# A fitted model's guesses for known or invented materials

| Formula | Space group | Method | Bulk modulus [GPa] |
|---|---|---|---|
| Y9Bi5O5 | P4/n, No. 85 | ML-r²SCAN+rVV10 | 80 |
| Mg3Al6Cu32Au3 | R3m | ML-r²SCAN | 140 |
| BaSbF5 | Pbcm, No. 57 | ML-r²SCAN | 36.0 |
| Ba6BiGa(BO3)6 | R-3, No. 148 | ML-r²SCAN+rVV10 | 86 |
| Ti3Ru2OsSi3 | Cm, No. 8 | ML-r²SCAN+rVV10 | 225 |
| Al2In4Se9 | Cmc21 | ML-r²SCAN+rVV10 | 34.2 |
| Al3V15SiC13 | Cccm | ML-r²SCAN | 242 |
| Na2NiTiO4 | Pbcm, No. 57 | ML-r²SCAN+U | 124 |
| CsAuI2Cl | I4/mmm | ML-r²SCAN+rVV10 | 19.0 |
| ScPtIn2 | Cmcm | ML-r²SCAN | 108 |
| MgGaZrN3 | R3m, No. 160 | ML-r²SCAN | 180 |
| Nd4Tl15CdBi8 | Immm | ML-r²SCAN+rVV10 | 44.1 |